Rough figures, taken from calculations and perturbed at random.

Going by approximate r²SCAN, the highest saddle-point energy for solute jumps for Va(Y)-mediated Ga(Y) diffusion in rhombohedral yttrium oxyfluoride (R-3m, No. 166, triply negative) should be 2.82 eV.
The table lists the approximate HSE06 highest saddle-point energy for solute jumps for N migration by the vacancy mechanism in La2O3 (P-3m1, hexagonal, on O's site, paired with a vacancy of O, charge -1) (remark: At the highest saddle the closed shell isn't the lowest electronic state) as about 1.9 eV.
For Va(O)-mediated F(O) diffusion in θ-alumina (C2/m, No. 12, singly positive) (remark: At the highest saddle the closed shell isn't the lowest electronic state), the highest saddle-point energy for solute jumps expected from approximate r²SCAN is 3.83 eV.
For the highest saddle-point energy for solute jumps of Va(La)-mediated Y(La) diffusion in hexagonal lanthanum oxide (P-3m1, No. 164, triply negative), approximate r²SCAN yields 1.8 eV.
The approximate r²SCAN prediction for the highest saddle-point energy for solute jumps of P migration by the vacancy mechanism in GaAs (F-43m, zinc-blende, on As's site, paired with a vacancy of As, charge +1) is 3.1 eV.
[approximate r²SCAN] The highest saddle-point energy for solute jumps for N migration by the vacancy mechanism in GeO2 (P3121, α-quartz, on O's site, paired with a vacancy of O, charge -1) (remark: At the highest saddle the closed shell isn't the lowest electronic state) is 3.15 eV.
With exchange and correlation described by approximate r²SCAN, the highest saddle-point energy for solute jumps for Va(Pt)-mediated Re(Pt) diffusion in fcc platinum (Fm-3m, No. 225) is about 2.91 eV.
Note that the approximate r²SCAN highest saddle-point energy for solute jumps for Va(O)-mediated S(O) diffusion in wurtzite zinc oxide (P63mc, No. 186, net charge 0) (remark: In r2SCAN, at the highest saddle, a mostly filled level lies 0.18 eV above the host's conduction edge, so with that method's gap the defect may not hold this charge there) is 2.03 eV.
Modelling Va(Ni)-mediated Al(Ni) diffusion in fcc nickel (Fm-3m, No. 225) with approximate r²SCAN, one finds that the highest saddle-point energy for solute jumps is about 1.05 eV.
If you need the highest saddle-point energy for solute jumps for Va(Ge)-mediated B(Ge) diffusion in diamond-cubic germanium (Fd-3m, No. 227, doubly negative, unpaired electrons: 1) (remark: The search reached its limit of time before it had tried every likely hop, so a lower path is likelier than usual; At the lowest form or the saddle a carrier is only weakly bound, and spreads over much of the supercell), approximate r²SCAN gives 2.0 eV.
What does approximate r²SCAN give for the highest saddle-point energy for solute jumps of Va(Zr)-mediated In(Zr) diffusion in rock-salt zirconium nitride (Fm-3m, No. 225)? 1.82 eV.
Applied to Va(As)-mediated S(As) diffusion in zinc-blende aluminum arsenide (F-43m, No. 216, doubly positive) (remark: The guest and the vacancy have formal charges of one sign, so they may repel, and be kept together only by the definition), approximate r²SCAN gives the highest saddle-point energy for solute jumps as 2.28 eV.
We consider Va(Mo)-mediated W(Mo) diffusion in bcc molybdenum (Im-3m, No. 229), for which the approximate r²SCAN highest saddle-point energy for solute jumps is 1.81 eV.
